* TaB2 on AlGaN2(0001): ML-r2SCAN with HSE06 band edges (remark: this method failed a lab check) Schottky barrier Φn 2.5 eV
* RhSn on 4H-SiC(000-1): ML-r2SCAN with HSE06 band edges (remark: this method failed a lab check) Schottky barrier Φn 1.3 eV
* α-Ga2O3(0001) covered by RuZn3: ML-r2SCAN with HSE06 band edges (remark: this method failed a lab check) Schottky barrier Φn 1.2 eV
* diamond(110) covered by MgGa2: ML-r2SCAN with HSE06 band edges (remark: this method failed a lab check) Schottky barrier Φn 4.3 eV
* diamond(111) covered by VNi3: ML-r2SCAN with HSE06 band edges (remark: this method failed a lab check) Schottky barrier Φn 4.2 eV
* Ge(110) covered by RhGa: ML-r2SCAN with HSE06 band edges (remark: this method failed a lab check) Schottky barrier Φn 0.6 eV
* Si(111) covered by NbRh3: ML-r2SCAN with HSE06 band edges (remark: this method failed a lab check) Schottky barrier Φn 0.6 eV
* H-terminated diamond(111) covered by PdCu3: ML-r2SCAN with HSE06 band edges (remark: this method failed a lab check) Schottky barrier Φn 4.7 eV
* 4H-SiC(000-1) covered by Ru2B3: ML-r2SCAN with HSE06 band edges (remark: this method failed a lab check) Schottky barrier Φn 1.0 eV
* NiSi2 on β-Ga2O3(001): ML-r2SCAN with HSE06 band edges (remark: this method failed a lab check) Schottky barrier Φn 0.4 eV
* Ge(001) covered by CoAl: ML-r2SCAN with HSE06 band edges (remark: this method failed a lab check) Schottky barrier Φn 0.5 eV
* GaN(0001) covered by RhSn: ML-r2SCAN with HSE06 band edges (remark: this method failed a lab check) Schottky barrier Φn 0.8 eV
* Ti2Ga3 on AlN(000-1): ML-r2SCAN with HSE06 band edges (remark: this method failed a lab check) Schottky barrier Φn 2.4 eV
* ErS on Cd2SeTe(001): ML-r2SCAN with HSE06 band edges (remark: this method failed a lab check; 4f levels left out) Schottky barrier Φn -0.1 eV
* InGaAs2(001) covered by ZrRuSi: ML-r2SCAN with HSE06 band edges (remark: this method failed a lab check) Schottky barrier Φn -0.1 eV
* InP(001) covered by Hf2Ni: ML-r2SCAN with HSE06 band edges (remark: this method failed a lab check) Schottky barrier Φn 0.3 eV